Output of a DFT surrogate.

Task: estimate the ML model of a dielectric-dependent hybrid with spin–orbit coupling result for the PbSnO3/PbTiO3 heterojunction on BaSnO3(001) (remark: this method failed a lab check).
Answer: hole barrier from the first layer into the second -0.50 eV

Task: estimate the ML-r2SCAN+U result for FrCoF3 (space group #221).
Answer: electron effective mass 17.3 m_e

Task: estimate the ML-DFT-r2SCAN result for CaHf2Sc2Cr8Pd2 (space group C2/m).
Answer: bulk modulus 83 GPa

Q: What does ML-r2SCAN+U and HSE06 give for AgFe(MoO4)2 (space group #12)?
A: The electronic permittivity is 4.00.

Q: What does ML-DFT-r2SCAN give for ScB(PO4)2 (space group #147)?
A: The electronic permittivity is 2.84.

Q: What does ML-DFT-r2SCAN give for the (21-30) surface of MgO (magnesia) (space group #186) (from the bulk band edges)?
A: The ionization potential is 5.87 eV.

Task: estimate the ML-r2SCAN+rVV10 result for Ag(111) [Fm-3m] on a ZnP2(110) [Pna21] substrate (remark: this method failed a lab check).
Answer: work of separation 1.11 J/m²

Task: estimate the ML-DFT-r2SCAN result for a neutral U vacancy (VU) in C12H12N2O8U (space group #2) (U-rich).
Answer: formation energy 12.75 eV

Q: What does ML-r2SCAN+rVV10 give for Rb2Sc4Sn3Te10 (space group #140)?
A: The estimated band gap is 0.53 eV.

Task: estimate the ML-r2SCAN+rVV10 result for monolayer TiS3 on AuIn2(111).
Answer: unrelaxed work of separation 0.55 J/m²

Task: estimate the ML-DFT-HSE06 result for Cs2KAl3F12(01-18) surface (space group #166) (from the bulk band edges).
Answer: ionization potential 9.98 eV

Q: What does ML-DFT-HSE06 give for CsMg4B3N6 (space group #12)?
A: The estimated band gap is 3.60 eV.